Crystal  Space group  System  Theory  Remark  Result
Mg3BN3  P63/m  (12-30) surface  ML-r2SCAN  -  ionisation energy 4.06 eV
NaSbO3/SrHfO3 interface, (001) orientation, at the in-plane lattice constant of PbSnO3  -  -  an ML model of a dielectric-dependent hybrid + SOC  this method failed a lab check  VBO (NaSbO3 − SrHfO3) -0.03 eV
MgTiMn3O2F10  No. 1  -  ML-r2SCAN+U  -  CBM effective mass 7.3 m0
a-SiO2/GeO_x/a-HfO2 (3.6×10¹⁴ Ge atoms/cm² in the interlayer)  -  -  ML-r2SCAN  a learned potential made the glass; this method failed a lab check; the HfO2 is largely crystalline  Vt shift -0.060 V
palladium (Pd)  No. 225  dilute solid solution of nickel  ML-r2SCAN  -  ΔH_sol (elemental solute reference) 0.03 eV
Fm-3m YB12(110) on Fm-3m CaF2(110)  -  -  ML-r2SCAN+rVV10 with HSE06 band edges  this method failed a lab check  electron barrier height 2.80 eV
Tl2SbF7  No. 2  F vacancy, in the growth that favours it most  ML-r2SCAN with HSE06 band edges  further charges may be stable  formation energy with the Fermi level at midgap 0.58 eV
Ca15Al3In2N15  P21/c  -  ML-r2SCAN  -  predicted bandgap 1.83 eV
largely disordered Zr3Rh on amorphous Al2O3  -  -  ML-r2SCAN  a learned potential made the glass; this method failed a lab check  WF_eff 3.62 eV
ordered Mg0.5Hg0.25Zn0.25S  No. 121  Cu substitutional on Hg, in the growth that favours it most  ML-r2SCAN with HSE06 band edges  further charges may be stable  formation energy with the Fermi level at midgap 0.51 eV
V4CrGa4  I4/mmm  -  ML-r2SCAN  -  resistivity ρ at 300 K 58 μΩ·cm
K2Zr7Cr4O20(OH)2  No. 1  -  ML-r2SCAN+U  -  elastic shear modulus 63 GPa
GaSe monolayer contacted by VS2  -  -  ML-r2SCAN+rVV10 with HSE06 band edges  this method failed a lab check  electron barrier height 2.08 eV
Na4InBi3Se8  No. 1  -  ML-r2SCAN+rVV10  -  CBM effective mass 0.32 m0
LaScNbIr2  No. 119  -  ML-r2SCAN  -  bulk elastic modulus 136 GPa
Pt3Sn(111) on NaCl(001) (rock salt structure)  -  -  ML-r2SCAN+rVV10  this method failed a lab check  reversible work per unit area to separate the interface into two free surfaces 0.42 J/m2
Th2Mo2O7  No. 227  (1 1 1) face  ML-r2SCAN+U  -  E_surf 1.30 J/m2
K0.5Na0.5TaO3/Sr0.5Ca0.5SnO3 on SrTiO3(001)  -  -  an ML model of a dielectric-dependent hybrid + SOC  this method failed a lab check  VBO (K0.5Na0.5TaO3 − Sr0.5Ca0.5SnO3) 0.44 eV
Bi2Te3 monolayer contacted by Rh(100)  -  -  ML-r2SCAN+rVV10  -  Wad (unrelaxed) 3.07 J/m2
Ti5NbNi4  No. 123  -  ML-r2SCAN  -  elastic shear modulus 42.1 GPa
Tl2EuP4O12  No. 82  -  ML-HSE06  -  high-frequency dielectric constant 2.87
Ba2ReO5  No. 62  -  ML-r2SCAN  -  bulk elastic modulus 92 GPa
a-Se60Ge36Te4  -  -  ML-r2SCAN  a learned potential made the glass  zero-frequency dielectric constant 10.1
MnSn2Ge3Se9  No. 62  at 300 K  ML-r2SCAN  -  lattice contribution to thermal conductivity in the isotopically pure limit 0.88 W/mK